Rough figures, taken from calculations and perturbed at random

approximate HSE06 predicts that N on O's site next to Y on Hf's site in HfZrO4 (space group Pc) (an ordered alloy) (remark: the host may rearrange around N_O–Y_Hf(+4); N_O–Y_Hf(+4) may not be converged) has an energy of the +4/+3 transition above the valence band top of 1.1 eV.
approximate HSE06 predicts that La in place of one Al atom next to a Cu_i interstitial in alpha-Al2O3 (space group R-3c) (remark: La_Al–Cu_i(+4) may not be converged) has a fixed-charge binding energy (q = +4) of -0.29 eV.